A fitted model's guesses for possibly hypothetical materials.

[ML-r²SCAN] Sr3Li3GaN4 (space group Ia-3), at 300 K: phonon frequency at which cumulative κ_lat reaches 50% of the total = 49.6 cm-1
[ML-r²SCAN] Na2Mg3Cl8 (space group R-3m), at 300 K: phonon frequency at which cumulative κ_lat reaches 50% of the total = 51.5 cm-1
[ML-r2SCAN+rVV10] PtCu₂Cl₈ (space group P1̄), at 300 K: phonon frequency at which cumulative κ_lat reaches 50% of the total = 32.0 cm-1
[ML-r²SCAN] NiHfO3 (space group R3c), at 300 K: phonon frequency at which cumulative κ_lat reaches 50% of the total = 60.7 cm-1
[ML-r²SCAN] SrZnSi₂O₆ (space group C2/c), at 300 K: phonon frequency at which cumulative κ_lat reaches 50% of the total = 73.6 cm-1
[ML-r²SCAN] K₂Ti(ClO₃)₆ (space group R3̄), at 300 K: phonon frequency at which cumulative κ_lat reaches 50% of the total = 40.1 cm-1
[ML-r²SCAN] LiCrF4 (space group I41/a), at 300 K: phonon frequency at which cumulative κ_lat reaches 50% of the total = 69.5 cm-1
[ML-r2SCAN+U] MnAs₂O₆ (space group P3̄1m), at 300 K: phonon frequency at which cumulative κ_lat reaches 50% of the total = 104 cm-1